Machine-learning estimates, not calculations

Calculations on Pb(110) deposited on TaS3(10-1) with ML-estimated r2SCAN+rVV10 yield a work of separation of 0.44 J/m².
Calculations on Pt(100) deposited on CaF2(111) with ML-estimated r2SCAN+rVV10 (remark: this method failed a lab check: work of separation) yield a work of separation of 0.46 J/m².